Estimates from a network trained on simulations for materials that may not exist:

Q: What does ML-r²SCAN+rVV10 give for orthorhombic CrB(111)/cubic Ge(111), coincidence cell 2 (remark: this method failed a lab check)?
A: The work of separation is 2.37 J/m².

Q: What does ML-r²SCAN+rVV10 give for 4H SiC(0001)A/tetragonal AgGaS2(101), coincidence cell 2 (remark: this method failed a lab check)?
A: The work of separation is 2.47 J/m².

Q: What does ML-r²SCAN+rVV10 give for L12 ScRh3(110)/tetragonal Nb3Si2(100) (remark: this method failed a lab check)?
A: The work of separation is 5.12 J/m².

Q: What does ML-r²SCAN+rVV10 give for polar orthorhombic ZrO2(210)/NaCoS2(0001) (P6_3/mmc) (remark: this method failed a lab check)?
A: The work of separation is 0.95 J/m².

Q: What does ML-r²SCAN+rVV10 give for P63/mcm Sc5Si3(10-10) on C2/m HgCdO2(100), fit 2 (remark: this method failed a lab check)?
A: The work of separation is 4.84 J/m².

Q: What does ML-r²SCAN+rVV10 give for P63/mmc Cd(0001) on R-3m Sb2Te3(0001) (remark: this method failed a lab check)?
A: The work of separation is 0.47 J/m².

Task: estimate the ML-r²SCAN+rVV10 result for cubic PbTe(110)/cubic CsPbCl3(100) (remark: this method failed a lab check).
Answer: work of separation 0.38 J/m²

Q: What does ML-r²SCAN+rVV10 give for TiO2(100) (P4_2/mnm)/cubic Ge(110) (remark: this method failed a lab check)?
A: The work of separation is 0.76 J/m².